ML estimates for possibly hypothetical materials.

We ran ML-r²SCAN+U on U2SrK2O7 (I4/mmm, No. 139) and found that its conduction-band effective mass is 4 m_0.
When Ca8SnN2 (C2/m) is calculated with ML-r2SCAN meta-GGA, the shear modulus is 18 GPa.
When the Al0.125Ga0.875As0.375Sb0.625–In0.4375Al0.125Ga0.4375P heterointerface, strained to GaAs (001) is calculated with ML-HSE06 with spin–orbit coupling (remark: this method failed a lab check), the valence band discontinuity ΔE_v (positive if higher in Al0.125Ga0.875As0.375Sb0.625) is 1.3 eV.
When Cr4Tb3Sb2O18 (P42/mnm, No. 136) is calculated with ML-r2SCAN meta-GGA (remark: 4f levels left out), the predicted E_gap is 0.0 eV.
When Fe3LiO4 (P-1, No. 2) is calculated with ML-r²SCAN+U, the m_h* is 8 m_0.
We ran ML-r2SCAN meta-GGA on a neutral vacancy on the fluorine sublattice (V_F) in SnAg3F8 (C222, No. 21) (F-rich) and found that its defect formation enthalpy ΔH_f is 2.2 eV.
We ran ML-r2SCAN meta-GGA on Ag2CuIn3 (P-1, No. 2) and found that its shear modulus is 22 GPa.
We ran ML-r²SCAN+U on V6MgO15 (Cm, No. 8) and found that its intraband plasma frequency is 0.9 eV.
We ran ML-HSE06 with spin–orbit coupling on the Al0.5625Ga0.4375As0.875Sb0.125–In0.5625Al0.4375As0.4375P0.5625 heterointerface, strained to In0.625Al0.375As (001) (remark: this method failed a lab check) and found that its valence band discontinuity ΔE_v (positive if higher in Al0.5625Ga0.4375As0.875Sb0.125) is 0.4 eV.
We ran ML-r2SCAN meta-GGA on Ga4AlAg3Y2 (P-4m2, No. 115) and found that its predicted E_gap is 0.0 eV.
When chlorine at the oxygen position (Cl_O) in WZn2O4 (C2/c, No. 15) (Δμ at the growth limit of lowest defect ΔH_f) is calculated with ML-r²SCAN with HSE06 band edges (remark: further charges may be stable), the midgap formation energy is 1.6 eV.
We ran ML-r2SCAN meta-GGA on NiRh4Sr2Sb3 (P-4m2, No. 115) and found that its intraband plasma frequency is 2.7 eV.
We ran ML-r²SCAN+rVV10 on La(001) on WO2(100) (remark: this method failed a lab check) and found that its W_sep is 2.6 J m-2.
When a vacancy on the oxygen sublattice (V_O) in ReCdO4Cl (C2/m, No. 12) (Δμ at the growth limit of lowest defect ΔH_f) is calculated with ML-r²SCAN with HSE06 band edges (remark: further charges may be stable), the midgap formation energy is 1.8 eV.
We ran ML-HSE06 with spin-orbit coupling where it matters, averaged at 300 K, over all directions on ZnRh2SiSe3S (Cm, No. 8) and found that its avg. m_h* at the HSE06 level is 0.6 m_0.
When Y2NBr3 (Pmm2, No. 25) is calculated with ML-r²SCAN+rVV10, the conduction-band effective mass is 0.8 m_0.